A fitted model's guesses for known or invented materials (not calculations):

Calculations on lead hexafluorozirconate (PbZrF₆) (R3̄) with ML-r2SCAN+U yield a phonon contribution to the Helmholtz free energy (T = 298 K) of -15 meV atom⁻¹. With ML-r2SCAN+rVV10, we obtain for OTe₂ (P2₁/m) a phonon contribution to the Helmholtz free energy (T = 298 K) of -31 meV atom⁻¹. With ML-r2SCAN, we obtain for HfZrTi3Sn3O16 (I-42m) a phonon contribution to the Helmholtz free energy (T = 298 K) of 47 meV atom⁻¹. With ML-r2SCAN+rVV10, we obtain for Ba₃Ag₂Cd₂P₄ (P3̄m1) a phonon contribution to the Helmholtz free energy (T = 298 K) of -41 meV atom⁻¹. Calculations on ScHfSbO₆ (P3) with ML-r2SCAN yield a phonon contribution to the Helmholtz free energy (T = 298 K) of 48 meV atom⁻¹. With ML-r2SCAN+U, we obtain for Mn₂(AsO₄)Cl (P2₁/m) a phonon contribution to the Helmholtz free energy (T = 298 K) of 25 meV atom⁻¹. Calculations on CaTi(SO₄)₃ (R3c) with ML-r2SCAN yield a phonon contribution to the Helmholtz free energy (T = 298 K) of 69 meV atom⁻¹. With ML-r2SCAN, we obtain for TlKCuF₆ (Cm) a phonon contribution to the Helmholtz free energy (T = 298 K) of -8 meV atom⁻¹. Calculations on CoInV₃Ge₈ (R3m) with ML-r2SCAN yield a phonon contribution to the Helmholtz free energy (T = 298 K) of -16 meV atom⁻¹. Calculations on La₃AlTe₆ (P2₁2₁2) with ML-r2SCAN yield a phonon contribution to the Helmholtz free energy (T = 298 K) of -57 meV atom⁻¹. With ML-r2SCAN, we obtain for Ti7VN8 (Fm-3m) a phonon contribution to the Helmholtz free energy (T = 298 K) of 56 meV atom⁻¹. Calculations on ZnIn₂SnSb₄ (I4̄2m) with ML-r2SCAN+rVV10 yield a phonon contribution to the Helmholtz free energy (T = 298 K) of -52 meV atom⁻¹. With ML-r2SCAN, we obtain for Zr₆S₁₁ (Pmm2) a phonon contribution to the Helmholtz free energy (T = 298 K) of 0 meV atom⁻¹. Calculations on Ni2MnPO6 (P1) with ML-r2SCAN+U yield a phonon contribution to the Helmholtz free energy (T = 298 K) of 61 meV atom⁻¹. Calculations on SO₂(O₂) (C2/m) with ML-r2SCAN+rVV10 yield a phonon contribution to the Helmholtz free energy (T = 298 K) of 68 meV atom⁻¹. Calculations on CsCO₂N₄ (Cc) with ML-r2SCAN yield a phonon contribution to the Helmholtz free energy (T = 298 K) of 73 meV atom⁻¹.